Machine-learning estimates, not calculations

We ran ML-HSE06 on F on As's site next to Y on Ga's site in zinc-blende GaAs (F-43m) (remark: shallow levels aren't counted) and found that its (0/+) defect level above the top of the valence band is 0.63 eV.

When Y migration by the vacancy mechanism in ZnO (P63mc) (wurtzite, on Zn's site, paired with a vacancy of Zn, charge -1) is calculated with surrogate HSE06, the migration barrier is 1.32 eV.

When interstitial F diffusion in Al₂O₃ (No. 12) (θ-phase, charge state +1) is calculated with estimated HSE06, the migration barrier is 1.9 eV.

When diffusion of the As_O-V_O complex in SnO (No. 129) (tetragonal, charge state +1) is calculated with ML-estimated r²SCAN, the migration barrier is 1.78 eV.

We ran surrogate HSE06 on Ga-site Y adjacent to Ga-site Cu in wurtzite GaN (No. 186) (remark: shallow levels aren't counted) and found that its (2-/-) defect level below the bottom of the conduction band is 1.44 eV.

We ran estimated HSE06 on a Sc monovacancy adjacent to Sc-site W in cubic Sc₂O₃ (No. 206) and found that its E_bind ((W_Sc-V_Sc)³⁺ from W_Sc³⁺ + V_Sc⁰, energy released on pairing) is 0.57 eV.

When Zr-site Sn adjacent to Zr-site Si in monoclinic ZrO₂ is calculated with ML-estimated HSE06 (remark: shallow levels aren't counted), the (2-/0) defect level above the top of the valence band is 4.02 eV.

We ran surrogate HSE06 on Nb on Al's site next to interstitial Mn in wurtzite AlN (P63mc) (remark: shallow levels aren't counted) and found that its (3+/4+) defect level below the bottom of the conduction band is 4.49 eV.

We ran ML-HSE06 on an O monovacancy adjacent to Mg-site Fe in rock-salt MgO and found that its E_bind ((Fe_Mg-V_O)²⁻ from Fe_Mg⁻ + V_O⁰ + e⁻, energy released on pairing) is 0.78 eV.

When Bi on Si's site next to Cl on C's site in 4H-SiC (P63mc) is calculated with ML-HSE06 (remark: shallow levels aren't counted), the (-/0) defect level above the top of the valence band is 2.82 eV.

We ran estimated HSE06 on Si on In's site next to Ta on In's site in CuAu-I ordered InGaAs2 (P-4m2) (an ordered alloy) and found that its E_bind (neutral pair from neutral constituents, energy released on pairing) is 0.01 eV.

When a F interstitial defect adjacent to O-site Cl in rutile SnO₂ is calculated with ML-HSE06 (remark: shallow levels aren't counted), the (2+/3+) defect level above the top of the valence band is 0.23 eV.

We ran ML-estimated HSE06 on Hf-site Li adjacent to Hf-site Ba in monoclinic HfO₂ (No. 14) (remark: shallow levels aren't counted) and found that its (5-/3-) defect level above the top of the valence band is 2.83 eV.

When N on C's site next to Re on C's site in C (Fd-3m) is calculated with estimated HSE06, the E_bind (neutral pair from neutral constituents, energy released on pairing) is 3.72 eV.

When Li on Hf's site next to P on Hf's site in HfZrO4 (Pc) (an ordered alloy) is calculated with estimated HSE06, the E_bind (neutral pair from neutral constituents, energy released on pairing) is 4.38 eV.

When Cl migration by the vacancy mechanism in InP (F-43m) (zinc-blende, on P's site, paired with a vacancy of P, charge +3) is calculated with ML-estimated r²SCAN, the migration barrier is 2.19 eV.

We ran surrogate HSE06 on Cd on Ga's site next to In on Ga's site in zinc-blende GaP (F-43m) and found that its E_bind ((Cd_Ga-In_Ga)⁻ from Cd_Ga⁻ + In_Ga⁰, energy released on pairing) is -0.01 eV.

When As-site O adjacent to As-site F in B3 AlAs is calculated with surrogate HSE06, the E_bind ((F_As-O_As)²⁺ from F_As⁺ + O_As⁺, energy released on pairing) is 0.42 eV.

When O-site Se adjacent to Si-site Nb in Si₂N₂O (No. 36) is calculated with ML-estimated HSE06 (remark: shallow levels aren't counted), the (-/0) defect level above the top of the valence band is 4.15 eV.

When interstitial Si diffusion in Y₂O₃ (No. 206) (bixbyite, charge state +2) is calculated with ML-estimated r²SCAN, the migration barrier is 1.71 eV.

When O-site S adjacent to Ge-site As in quartz-type GeO₂ is calculated with estimated HSE06, the E_bind (Fermi energy at the conduction band edge, energy released on pairing) is 1.03 eV.

We ran ML-HSE06 on a C interstitial defect adjacent to Be-site Zn in wurtzite BeO (No. 186) and found that its E_bind ((Zn_Be-Cᵢ)²⁺ from Zn_Be⁰ + Cᵢ²⁺, energy released on pairing) is 0.49 eV.

When a Na interstitial defect adjacent to substitutional Pd in Si-I is calculated with ML-predicted HSE06, the E_bind (Fermi energy at mid-gap, energy released on pairing) is 0.29 eV.

We ran ML-estimated HSE06 on a H interstitial defect adjacent to Si-site Sn in β-Si₃N₄ (remark: shallow levels aren't counted) and found that its (3-/-) defect level above the top of the valence band is 5.14 eV.